Machine-learning estimates, not calculations

1. SrMg₂N₂ (0001) (P3̄m1)/RuAs₂ (001) (Pnnm): ML-r2SCAN+rVV10 work of separation 1.5 J/m²
2. Yb (100) (Fm3̄m)/Sn (100) (I4₁/amd): ML-r2SCAN+rVV10 work of separation 1.85 J/m²
3. YGa₂ (0001) (P6/mmm)/CaGe₂O₅ (101̄) (P1̄): ML-r2SCAN+rVV10 (remark: this method failed a lab check: work of separation) work of separation 3.26 J/m²
4. P2/c InTaO4(010) on I41/amd NbBO4(110): ML-r2SCAN+rVV10 work of separation 0.45 J/m²
5. TiGa₃ (101) (I4/mmm)/HoTl (111) (Pm3̄m): ML-r2SCAN+rVV10 work of separation 2.58 J/m²
6. P6/mmm LaGa2(10-11) on P-3m1 Cs2PtC2(10-10): ML-r2SCAN+rVV10 (remark: this method failed a lab check: work of separation) work of separation 0.45 J/m²
7. Cr₂AlC (0001) (P6₃/mmc)/AuSn (0001) (P6₃/mmc): ML-r2SCAN+rVV10 work of separation 3.28 J/m²
8. Im-3m Mo(110) on P63/mmc Hf2S(0001): ML-r2SCAN+rVV10 work of separation 4.62 J/m²
9. ZrTe₃ (001) (P2₁/m)/KLaO₂ (0001) (R3̄m): ML-r2SCAN+rVV10 (remark: this method failed a lab check: work of separation) work of separation 0.35 J/m²
10. SrZn₂As₂ (0001) (P3̄m1)/Sb₂Te₂Se (0001) (R3̄m): ML-r2SCAN+rVV10 work of separation 0.49 J/m²
11. Cu₂SnTe₃ (010) (Imm2)/Ni₃Se₂ (101̄1) (R32): ML-r2SCAN+rVV10 work of separation 0.48 J/m²
12. Zr₅Al₃C (101̄0) (P6₃/mcm)/TbAs (100) (Fm3̄m): ML-r2SCAN+rVV10 work of separation 1.83 J/m²
13. P63/mmc Nb4AlC3(0001) on F-43m InP(110): ML-r2SCAN+rVV10 (remark: this method failed a lab check: work of separation) work of separation 2.8 J/m²
14. YRh₂ (100) (Fd3̄m)/ThIr₅ (101̄0) (P6/mmm): ML-r2SCAN+rVV10 work of separation 3.97 J/m²
15. MoN (101̄0) (P6₃mc)/Ag₃PO₄ (110) (P4̄3n): ML-r2SCAN+rVV10 (remark: this method failed a lab check: work of separation) work of separation 1.84 J/m²
16. Zr-terminated SrZrO₃ (010) with a Mg (0001) overlayer: ML-r2SCAN+rVV10 (remark: this method failed a lab check: a work of adhesion's change between two substrates) work of separation 0.86 J/m²
17. TaS₂ (0001) (P6₃/mmc)/CuAlTe₂ (110) (I4̄2d): ML-r2SCAN+rVV10 (remark: this method failed a lab check: work of separation) work of separation 0.25 J/m²
18. Bi (011̄2) (R3̄m)/CsCuO (110) (Cmcm): ML-r2SCAN+rVV10 (remark: this method failed a lab check: work of separation) work of separation 0.28 J/m²
19. LaRh (111) (Cmcm)/TaS₂ (0001) (P6₃/mmc): ML-r2SCAN+rVV10 work of separation 1.93 J/m²
20. Li₂SiO₃ (100) with an Y (0001) overlayer: ML-r2SCAN+rVV10 (remark: this method failed a lab check: a work of adhesion's change between two substrates) work of separation 0.73 J/m²
21. Imma BaAg2(011) on P63/mmc Re(10-10): ML-r2SCAN+rVV10 work of separation 2.36 J/m²
22. MoO₂ (101̄) (P2₁/c)/Ru (101̄1) (P6₃/mmc): ML-r2SCAN+rVV10 work of separation 2.78 J/m²
23. InTe (100) (Fm3̄m)/Ti₃InN (100) (Pm3̄m): ML-r2SCAN+rVV10 work of separation 2.17 J/m²
24. TiIr₃ (110) (Pm3̄m)/VRh₃ (100) (Pm3̄m): ML-r2SCAN+rVV10 work of separation 5.54 J/m²
25. Fm-3m Al(110) on Pnnm Pd2B(010): ML-r2SCAN+rVV10 work of separation 2.8 J/m²
26. Pm-3m Ba3SnO(100) on I-42m Cu2ZnGeS4(001): ML-r2SCAN+rVV10 (remark: this method failed a lab check: work of separation) work of separation 2.19 J/m²
27. Na(110) on Y-ended YB2(11−21) (aluminium diboride structure): ML-r2SCAN+rVV10 (remark: this method has passed no lab check, and failed one on pairs that react) work of separation 0.79 J/m²
28. HfTe₂ (0001) (P3̄m1)/Pt₂Si (101) (I4/mmm): ML-r2SCAN+rVV10 work of separation 1.21 J/m²
29. Ni (100) (Fm3̄m)/CoGa₃ (100) (P4₂/mnm): ML-r2SCAN+rVV10 work of separation 3.75 J/m²
30. TaN-terminated Ta₂N (1̄21̄1) with a Pb (001) overlayer: ML-r2SCAN+rVV10 (remark: this method has passed no lab check, and failed one on pairs that react) work of separation 1.83 J/m²
31. NbPd₃ (101) (I4/mmm)/Cu₂GeTe₃ (010) (Imm2): ML-r2SCAN+rVV10 work of separation 2.6 J/m²
32. diamond-structured C (001) with an Ir (111) overlayer: ML-r2SCAN+rVV10 (remark: this method failed its lab check) work of separation 3.72 J/m²